However they are worded, all statements below give machine-learned estimates of the named method's results, not calculations or measurements. Some random noise has been added.

For a substitutional Be atom located at the Si (110)/PdGa₅ (relaxed from COD 1522867) boundary (remark: an idealized interface), we find the ML-estimated r²SCAN best-site segregation energy to be about -1.74 eV.
The best-site segregation energy that ML-estimated r²SCAN assigns to Be occupying one Si site at the a-Sc₂O₃/Si₃Ge (001) interface (remark: an idealized interface; a learned potential made the glass) is about -1.3 eV.
Entry for Rh (111) on Li₂O (111) with 8.6e14 atoms/cm² of S where the two meet (remark: this method failed a lab check: a work of adhesion's change between two substrates): ML-estimated r2SCAN+rVV10 relaxed work of separation (cost per unit area of detaching the film, with the impurity on the more favourable face) = 0.4 J m-2.
The value we adopt for the ML-estimated r²SCAN segregation energy per dopant atom of substitutional Sn at the interface of Y₃Ge₅ on Si (111) (remark: an idealized interface) is -0.29 eV.
Here the sequential binding energy (energy with which the preformed neutral cluster holds one further neutral interstitial) for the complex formed when one Pd atom in an interstitial position joins the dopant-decorated vacancy Si3V in α-Ge is given by ML-estimated HSE06 as about 3.9 eV.
With the ML-estimated HSE06 functional, the binding energy (drop in energy from two distant neutral defects to one neutral pair) for a single Au adatom taken up by a single W vacancy in 1L-WSe₂ works out to about 2.5 eV.
The ML-estimated HSE06 value of the capture energy (drop in energy on adding one neutral interstitial to the neutral cluster) for the complex formed when interstitial H joins a monovacancy with three C substituted in its first shell in germanium is 3.6 eV.
System: the 1NN complex of Mg on the W sublattice with an added Al atom on top of the layer in 1L-WSe₂; functional: ML-estimated HSE06; binding energy (cost of moving the two defects far apart, all species neutral): 1.98 eV.
Evaluating the relaxed film-substrate work of separation for Ni (111) on polar orthorhombic hafnia-type ZrO₂ (100) with C at a coverage of 1/3 ML between them (remark: this method failed a lab check: a work of adhesion's change between two substrates) with ML-estimated r2SCAN+rVV10 gives about 1.5 J m-2.
For Fe at an interstitial site at an interface site in the HfGe/Si (111) stack (remark: an idealized interface), the bulk-to-interface segregation energy at the ML-estimated r²SCAN level of theory is about -2.21 eV.
According to ML-estimated HSE06, the E_bind for neutral pair from neutral constituents (> 0 is attractive) for the Mn_Si–Zn_Si complex in silicon-I equals about 0.9 eV.
Next is the complex formed by substitutional phosphorus on the boron site and substitutional magnesium on the boron site in hexagonal boron nitride, where ML-estimated HSE06 puts the pair binding energy for neutral defects (positive = bound) at about 4.7 eV.
Entry for Pd₂Si (101̄1) coated with Cr (110), with 2.3 atoms/nm² of F at the boundary (remark: this method has passed no lab check, and failed one on pairs that react): ML-estimated r2SCAN+rVV10 relaxed work of separation = 2.6 J m-2.
Note that the ML-estimated HSE06 pair binding energy (positive means attraction) for neutral defects for the C_Se-N_Se complex in 2H-tungsten diselenide (P63/mmc) is 0.05 eV.
Within ML-estimated r²SCAN, the work of separation (relaxed separated slabs minus the joined interface, per unit area, with the impurity on its preferred side) for NiAl (110) on WSi₂ (001) with F at a coverage of 1/4 ML where the two meet (remark: not checked against measurements) comes to about 1.0 J m-2.
The ML-estimated HSE06 data give the capture energy (drop in energy on adding one neutral interstitial to the neutral cluster) for the complex formed when Ag at an interstitial site joins the Sb3V complex in Ge (germanium) as 2.54 eV.
